A fitted model's guesses for materials that may not exist (not first-principles results).

At the ML-r²SCAN with HSE06 band edges level, N on O's site in BaSr4CaV4O16 in R3c (in the growth that favours it most) (remark: further charges may be stable) shows a formation energy with Fermi level in mid gap of 2.19 eV. At the ML-r²SCAN+rVV10 with HSE06 band edges level, O vacancy in BiO2 in C2/m (in the growth that favours it most) (remark: further charges may be stable) shows a formation energy with Fermi level in mid gap of 0.36 eV. At the ML-r²SCAN with HSE06 band edges level, Cu on Al's site in AlB3C3 in R-3c (in the growth that favours it most) (remark: further charges may be stable) shows a formation energy with Fermi level in mid gap of 2.96 eV. At the ML-r²SCAN+rVV10 with HSE06 band edges level, Pm incorporated on the Hg sublattice in HgCd2S3 in Cc, #9 (under the most favorable growth conditions for the defect) (remark: further charges may be stable) shows a formation energy with Fermi level in mid gap of 0.82 eV. According to ML-r²SCAN+rVV10 with HSE06 band edges, Cu vacancy in CuIn3P2Se2 in P-4m2 (in the growth that favours it most) (remark: further charges may be stable) has a formation energy with Fermi level in mid gap of 0.54 eV. According to an ML model of the study of a defect (r²SCAN, against HSE06's band edges), Al incorporated on the Ga sublattice in Ca5Ga6O14 in Cmc21, #36 (remark: further charges may be stable) has a defect's formation energy in mid-gap, under the growth that favours it of 0.07 eV. According to ML-r²SCAN with HSE06 band edges, K on Ba's site in BaSO4 in Pnma (in the growth that favours it most) (remark: further charges may be stable) has a formation energy with Fermi level in mid gap of -1.53 eV. According to ML-r²SCAN+rVV10 with HSE06 band edges, Ca vacancy in Ca3SnO in Pm-3m (in the growth that favours it most) (remark: further charges may be stable) has a formation energy with Fermi level in mid gap of 0.35 eV.